# Learned estimates of DFT results for real and hypothetical materials

When C2/m Nb2Se(001) on I4/mmm Ba2SnO4(001) is calculated with ML-r2SCAN+rVV10 with HSE06 band edges (remark: this method failed a lab check), the barrier height Φ_Bn is 1.10 eV. We ran ML-r2SCAN+rVV10 with HSE06 band edges on a film of P4/mmm TiAlN2(001) [rock salt (100)] on Pna2_1 zinc chloride (010) (remark: this method failed a lab check) and found that its barrier height Φ_Bn is 0.88 eV. When Fm-3m Pt(110) on R-3m RbLuS2(0001) is calculated with ML-r2SCAN+rVV10 with HSE06 band edges (remark: this method failed a lab check), the barrier height Φ_Bn is 3.03 eV. When a film of P6_3/mmc dysprosium(10-11) on Pnma Sr2Sn(101) is calculated with ML-r2SCAN+rVV10 with HSE06 band edges (remark: this method failed a lab check; 4f levels left out), the barrier height Φ_Bn is 0.05 eV. When R-3m PdCoO2(0001) on R-3c Cr2O3(01-12) is calculated with ML-r2SCAN+rVV10 with HSE06 band edges (remark: this method failed a lab check), the barrier height Φ_Bn is 2.03 eV. We ran ML-r2SCAN+rVV10 with HSE06 band edges on a film of Fm-3m silver(111) on Pnma SrCaSi(001) (remark: this method failed a lab check) and found that its barrier height Φ_Bn is 0.51 eV. When R-3m Sb(0001) on R-3m KNdTe2(0001) is calculated with ML-r2SCAN+rVV10 with HSE06 band edges (remark: this method failed a lab check; 4f levels left out), the barrier height Φ_Bn is 1.79 eV. When a film of P4/mmm CoPt(001) on I4/mmm lanthanum oxytelluride (101) is calculated with ML-r2SCAN+rVV10 with HSE06 band edges (remark: this method failed a lab check), the barrier height Φ_Bn is 1.79 eV. We ran ML-r2SCAN+rVV10 with HSE06 band edges on Fm-3m Au(111) on Cmcm Gd3NbO7(010) (remark: this method failed a lab check; 4f levels left out) and found that its barrier height Φ_Bn is 2.34 eV. We ran ML-r2SCAN+rVV10 with HSE06 band edges on Pm-3n V3Sn(110) on P42/mnm SnO2(101) (remark: this method failed a lab check) and found that its barrier height Φ_Bn is -0.32 eV. We ran ML-r2SCAN+rVV10 with HSE06 band edges on a film of I4/mmm molybdenum disilicide (101) on I-43m tetracalcium trialuminate (100) (remark: this method failed a lab check) and found that its barrier height Φ_Bn is 2.21 eV. We ran ML-r2SCAN+rVV10 with HSE06 band edges on a film of Fm-3m palladium(100) on Pbcn rhodium(III) sulfide (100) (remark: this method failed a lab check) and found that its barrier height Φ_Bn is 0.52 eV. When Fd-3m YPt2(100) on P-3m1 SrZn2P2(0001) is calculated with ML-r2SCAN+rVV10 with HSE06 band edges (remark: this method failed a lab check), the barrier height Φ_Bn is 0.75 eV. When a film of P-3m1 zirconium ditelluride (0001) on I4/mmm Ba4As2O(001) is calculated with ML-r2SCAN+rVV10 with HSE06 band edges (remark: this method failed a lab check), the barrier height Φ_Bn is 1.06 eV. We ran ML-r2SCAN+rVV10 with HSE06 band edges on a film of Pm-3m VRh3(111) on Fd-3m lutetium titanate (100) (remark: this method failed a lab check) and found that its barrier height Φ_Bn is 1.00 eV. We ran ML-r2SCAN+rVV10 with HSE06 band edges on a film of Fm-3m rhodium(100) on Pm-3m potassium auride oxide (100) (remark: this method failed a lab check) and found that its barrier height Φ_Bn is 0.40 eV. We ran ML-r2SCAN+rVV10 with HSE06 band edges on Pm-3m SrMg(100) on I41/amd ZrSiO4(100) (remark: this method failed a lab check) and found that its barrier height Φ_Bn is 1.03 eV. When a film of R-3c LaCuO3(01-12) on Fd-3m zinc gallate (110) is calculated with ML-r2SCAN+rVV10 with HSE06 band edges (remark: this method failed a lab check), the barrier height Φ_Bn is 2.29 eV. When R-3 Mo3Te4(01-12) on Pnma NdRhO3(100) is calculated with ML-r2SCAN+rVV10 with HSE06 band edges (remark: this method failed a lab check; 4f levels left out), the barrier height Φ_Bn is 1.11 eV. We ran ML-r2SCAN+rVV10 with HSE06 band edges on a film of C2/m cobalt monogermanide (001) on P2_1/c tricalcium tungstate (001) (remark: this method failed a lab check) and found that its barrier height Φ_Bn is 1.09 eV. When C2/m Ni3Sn4(001) on Fm-3m CaO(100) is calculated with ML-r2SCAN+rVV10 with HSE06 band edges (remark: this method failed a lab check), the barrier height Φ_Bn is 2.25 eV. When P63/mmc NiSb(0001) on P63mc ZnS(0001)A [4H polytype] is calculated with ML-r2SCAN+rVV10 with HSE06 band edges (remark: this method failed a lab check), the barrier height Φ_Bn is 1.75 eV. When a film of Fm-3m hafnium nitride (100) on Pna2_1 zinc germanium nitride (010) is calculated with ML-r2SCAN+rVV10 with HSE06 band edges (remark: this method failed a lab check), the barrier height Φ_Bn is 1.03 eV. When a film of P6_3/mmc titanium silicon carbide (0001) on P-3m1 Ge2As2Te5(0001) is calculated with ML-r2SCAN+rVV10 with HSE06 band edges (remark: this method failed a lab check), the barrier height Φ_Bn is -0.11 eV.